Output of a DFT surrogate (not simulated directly).

LaC2/H-terminated diamond(110) was studied in ML-r²SCAN with HSE06 band edges (remark: this method failed a lab check), where its electron Schottky barrier equals 3.98 eV.

Within ML-r²SCAN+rVV10, a (110) slab of Ca5P6Sn2 in Pbam, orthorhombic is found to have a surface energy σ of 0.91 J m⁻².